Estimated by a model fitted to DFT

| Compound | Functional | Remark | W_sep [J/m^2] |
|---|---|---|---|
| Pnma BaSi2O5(100) on P63/mmc WSe2(0001) | ML-predicted r²SCAN+rVV10 | - | 0.26 |
| Al (111)/BiTi8O7 (010) | ML-predicted r²SCAN+rVV10 | - | 1.46 |
| CuAlTe2 (103)/Li2Se (110) | ML-predicted r²SCAN+rVV10 | - | 0.33 |
| TaAs (001)/V3B4 (001) | ML-predicted r²SCAN+rVV10 | - | 4.86 |
| ZrSiSe (001)/tetragonal ZrO2 (001) | ML-predicted r²SCAN+rVV10 | this method failed a lab check: work of separation | 1.23 |
| Nb3B4 (001)/CuInSe2 (110) | ML-predicted r²SCAN+rVV10 | this method failed a lab check: work of separation | 2.41 |
| Fm-3m PbTe(100) on P4/nmm ThOS(001) | ML-predicted r²SCAN+rVV10 | - | 0.39 |
| Pnma PtGe(011) on P4/mmm FePt(101) | ML-predicted r²SCAN+rVV10 | - | 2.43 |
| PdCoO2 (01-15)/MgCu2 (111) | ML-predicted r²SCAN+rVV10 | - | 3.27 |
| NdHg (100)/Cu2CdGeSe4 (001) | ML-predicted r²SCAN+rVV10 | this method failed a lab check: work of separation | 2.48 |
| Ba2MgWO6 (110)/ZnO (11-20) | ML-predicted r²SCAN+rVV10 | - | 0.93 |
| Be (0001)/TiTe2 (0001) | ML-predicted r²SCAN+rVV10 | - | 0.43 |